These calculated values have been blurred a little, so none is exact

crystal & space group & case & theory & remark & result \\
\hline
β-Ga2O3 & C2/m & vacant Ga site in the first coordination shell of a vacant O site & approximate HSE06 & v_Ga–v_O can rearrange into a lower defect & thermodynamic charge transition level (0/-1) from the valence band 2.07 eV \\
m-HfO2 & - & F on O's site next to a vacancy of O & approximate HSE06 & at or just beyond a band edge in HSE06 & energy of the -2/-3 transition above the valence band top 5.79 eV \\
monoclinic ZrO2 & - & substitutional Ca on the Zr sublattice paired with F in place of one O atom & approximate HSE06 & the host may rearrange around Ca_Zr–F_O(+1) & transition level for +1/-1 relative to the VBM 1.51 eV \\
4H-SiC & - & complex of substitutional S on the C site and Ti on the Si sublattice at nearest-neighbour separation & approximate HSE06 & - & thermodynamic +2/+1 level above the valence band 2.16 eV \\
Hf0.5Zr0.5O2 in hafnia's polar orthorhombic form, with Hf and Zr in alternate (001) planes & - & Hf vacancy & approximate HSE06 & v_Hf can rearrange into a lower defect & -2/-4 level relative to the VBM 1.77 eV \\
α-quartz SiO2 & P3221 & substitutional C on the O sublattice paired with C replacing a Si atom & approximate HSE06 & - & position of the +2/+1 level above the VBM 1.81 eV \\
hexagonal La2O3 & - & nearest-neighbor pair of a Ge_La substitution and a Ge_La substitution & approximate HSE06 & some electrons of Ge_La–Ge_La(-4) may be the host's own; Ge_La–Ge_La(-4) may not be converged; the host may rearrange around Ge_La–Ge_La(-4) & transition level above valence band (-2/-4) 5.15 eV \\